Pnma LaYO3(110) on F-43m BAs(110) | ML-r²SCAN+rVV10 (remark: this method failed a lab check) | separation work 1.55 J/m^2
GaSb/Hg0.25Cd0.75S0.4375Se0.5625 on InP(110) | ML-HSE06+SOC (remark: this method failed a lab check) | barrier height for electrons going from GaSb to Hg0.25Cd0.75S0.4375Se0.5625 -0.89 eV
(010)-oriented YCd15Se15 surface (Pc, No. 7) | an ML model of the study of adsorption in HSE06+D4 (starting from r²SCAN's structures) | S adsorption energy (HSE06+D4) -0.33 eV
lithium metavanadate (LiVO3) (Pnma, No. 62), (001) surface plane, from the bulk band edges | ML-hybrid DFT (HSE06) | ionization potential 8.77 eV
amorphous SiO2/HfO2 gate stack with 75% Ba–25% In oxide dipole layer | ML-DFT (r2SCAN) (remark: a learned potential made the glass; this method failed a lab check; the HfO2 is largely crystalline) | threshold voltage shift -1.149 V
Pt host with Tc solute at T = 600 K | ML-DFT (r2SCAN) | ΔG_seg (bulk → GB) 0.01 eV
orthorhombic Pd3S(001)/bixbyite Dy2O3(110) Schottky contact | ML-r²SCAN+rVV10 with HSE06 band edges (remark: this method failed a lab check; 4f levels left out) | ΦBn 2.69 eV
(023)-oriented GaTi4C2 surface (Cmcm, No. 63) | ML-DFT (PBEsol) | work function 3.78 eV
β-Ga0.75Al1.25O3/β-Ga1.5Al0.5O3 interface on a (010) β-Al0.25In0.25Ga1.5O3 substrate | an ML model of a dielectric-dependent hybrid+SOC (remark: this method failed a lab check) | barrier height for electrons going from β-Al1.25Ga0.75O3 to β-Al0.5Ga1.5O3 -0.80 eV
RhNa2F5 (Cmcm, No. 63) | ML-hybrid DFT (HSE06) | ion-clamped dielectric constant 2.12
Y2Zn3Se6 (C2, No. 5) | ML-r²SCAN+rVV10 | rigidity modulus 24.9 GPa
SrZrO3/KNbO3 interface on a (001) LaInO3 substrate | an ML model of a dielectric-dependent hybrid+SOC (remark: this method failed a lab check) | barrier height for holes going from SrZrO3 to KNbO3 -0.72 eV
VN(100)/1L ZrS2 junction | ML-r²SCAN+rVV10 with HSE06 band edges (remark: this method failed a lab check) | ΦBn 0.31 eV
ZnCuLi (P-4m2, No. 115) | ML-DFT (r2SCAN) | bare plasma frequency ωpl 7.83 eV
TiCs2O2S (Cmcm, No. 63) | ML-DFT (r2SCAN) | conduction-band effective mass 1.43 mₑ
K4Y9Sc3Te16 (R-3m), (01-12) surface | ML-DFT (r2SCAN) | work function 3.06 eV